# Approximate values from a learned model for known or invented materials (not calculations)

Calculations on a single N ↔ S site swap in cuprous thiocyanate (CuSCN) [R3m, #160] (charge: 0) with ML-r2SCAN yield an energy cost of swapping two nearby atoms of 1.07 eV.
Calculations on a single Y ↔ Mn site swap in Y3MnO6 [P2/c, #13] (charge: 0) with ML-r²SCAN+U yield an energy cost of swapping two nearby atoms of 1.80 eV.